Estimates for ideal, clean interfaces

I4/m Nb5Te4(110) on P4/mmm TaRu(101)
functional: surrogate r²SCAN+rVV10
interface separation energy: 2.14 J m-2

Fm-3m TiN(100)/Fmmm Rb₂P₃(111) interface
functional: surrogate r²SCAN+rVV10
remark: this method failed a lab check: work of separation
interface separation energy: 0.75 J m-2

Ti(0001) on a TiC(001) substrate
functional: surrogate r²SCAN+rVV10
remark: this method has passed no lab check, and failed one on pairs that react
work of interfacial separation per unit area: 3.93 J m-2

I4/mmm Mn2Au(103) on Pm-3m HoRh(110)
functional: surrogate r²SCAN+rVV10
interface separation energy: 2.71 J m-2